RhYAs (space group Pnma, no. 62) was studied in ML-DFT-r2SCAN, where its shear modulus equals 63 GPa.

YHf9Sc3Si3Ge4 (space group P4/mmm) was studied in ML-DFT-r2SCAN, where its shear modulus equals 69 GPa.

Within ML-r2SCAN+rVV10, P-43m Cu3TaTe4(100) on C2/c Ba2ZnO3(001) (remark: this method failed a lab check) is found to have a work of separation of 0.86 J/m².

A native tellurium interstitial (Teᵢ) in ordered MgTe₀.₅Se₀.₅ (space group P3m1, no. 156) (in the growth environment that most promotes this defect) was studied in ML-r2SCAN+rVV10 with HSE06 band edges (remark: further charges may be stable), where its formation energy with Fermi level in mid gap equals 1.94 eV.

CoPd on top of amorphous HfSiO₄ was studied in ML-DFT-r2SCAN (remark: a learned potential made the glass), where its unrelaxed work of separation equals 0.77 J/m².

a (3 1 0)-oriented FeNi₂TlO₅ surface (space group Cmc2₁, no. 36) was studied in ML-r2SCAN+U, where its ionization potential equals 5.54 eV.

ordered ReTe₁.₅Se₀.₂₅S₀.₂₅ (space group P2₁2₁2₁, no. 19) was studied in ML-DFT-HSE06, where its predicted band gap equals 0.96 eV.

a (2 0 1)-oriented TiSc₂B₂ surface (space group P4/mbm, no. 127) was studied in ML-DFT-r2SCAN, where its work function equals 3.53 eV.

Within ML-DFT-r2SCAN, Re₂Mo₁₀PaLaSe₆S₁₀ (space group P1̄, no. 2) (temperature: 300) is found to have a mean lattice thermal conductivity with one isotope of each element at 300 K by the Boltzmann equation in r2SCAN of 1.43 W/(m K).

Within ML-r2SCAN+rVV10, CoRb₅O₂Se (space group P4/mmm, no. 123) is found to have a shear modulus of 11.1 GPa.

The Bi_Sn + Sn_Bi antisite pair in Bi₆SnIn₂Ba₃ (space group P3̄m1, no. 164) (charge: 0) was studied in ML-r2SCAN+rVV10, where its energy to exchange two nearby atoms equals 0.05 eV.

Within ML-DFT-r2SCAN, Ga4P2O9 (space group Pbam) is found to have a formation energy of -2.06 eV per atom.

a-Cu–La–Si (53 at.% Cu, 22 at.% La and 25 at.% Si) was studied in ML-DFT-r2SCAN (remark: a learned potential made the glass), where its formation energy equals -0.30 eV/atom.

Within ML-DFT-r2SCAN, a (0 0 1)-oriented InIrLa surface (space group P4/nmm, no. 129) is found to have a surface energy of 0.54 J/m².

Within ML-r2SCAN+rVV10, P63mc CdS(11-20) on R-3m NaLuS2(10-14) (remark: this method failed a lab check) is found to have a work of separation of 0.65 J/m².

Within ML-DFT-r2SCAN, PtScB₄ (space group Pbam, no. 55) is found to have a predicted band gap of 0.00 eV.

Fluorine replacing selenium (F(Se)) in ordered W₀.₅Mo₀.₅SeS (space group P6̄m2, no. 187) (in the growth environment that most promotes this defect) was studied in ML-r2SCAN+rVV10 with HSE06 band edges (remark: further charges may be stable), where its formation energy with Fermi level in mid gap equals 1.15 eV.

Within ML-r2SCAN+rVV10, Ag₂TeO₃ (space group C2/m, no. 12) is found to have a mean electron effective mass of 1.09 electron masses.

MnBF₅ (space group C2/c, no. 15) was studied in ML-r2SCAN+rVV10, where its hole mass equals 11.8 m_e.

Within ML-r2SCAN on a learned potential's paths, interstitial aluminum diffusion in AlCu (space group P2₁3, no. 198) (path: the easiest) is found to have a migration barrier of 0.18 eV.

Within ML-r2SCAN with HSE06 band edges, PtSn₂ on a ZnO (101̄0) substrate (remark: this method failed a lab check) is found to have an electron barrier of 0.01 eV.

Within ML-DFT-r2SCAN, a (1 1 2̄)-oriented Y₁₀C₉ surface (space group C2/m, no. 12) is found to have a work function of 2.95 eV.

Within ML-DFT-r2SCAN, a (011̄4)-oriented Fe₂V₄Zr₃ surface (space group P3m1, no. 156) is found to have a work function of 3.68 eV.

ZrS₃ monolayer supported on Au (110) was studied in ML-r2SCAN+rVV10, where its unrelaxed work of separation equals 0.71 J/m².